Estimates from a network trained on simulations for materials that may not exist (not simulated directly).

| compound | symmetry | system | functional | defect formation energy [eV] |
|---|---|---|---|---|
| PbV2O6 (lead metavanadate) | C2/m, monoclinic | v_Pb^× center, Pb-rich limit | ML-r2SCAN meta-GGA | 5.64 |
| Zr2(CN2)N2 | P-3m1, trigonal | V_C^× center, C-rich limit | ML-r2SCAN meta-GGA | 3.35 |
| Cu2BeSiS4 | Pmn21 | neutral Cu vacancy, Cu-rich | ML-r2SCAN meta-GGA | 0.46 |
| CaFeGaO4 | Imma, orthorhombic | V_O^× center, O-rich limit | ML-r²SCAN+U | 4.41 |
| Ag2SmGaSe4 | I-4, tetragonal | V_Ag^× center, Ag-rich limit | ML-r2SCAN meta-GGA | 0.52 |
| Co4ZnGa3 | P4/mmm, tetragonal | V_Zn^× center, Zn-rich limit | ML-r2SCAN meta-GGA | 1.37 |
| TaNbTe4Au | P4/mmm, tetragonal | V_Nb^× center, Nb-rich limit | ML-r2SCAN meta-GGA | 2.12 |
| Ti3VPd4 | Pm-3m, cubic | v_V^× center, V-rich limit | ML-r2SCAN meta-GGA | 1.30 |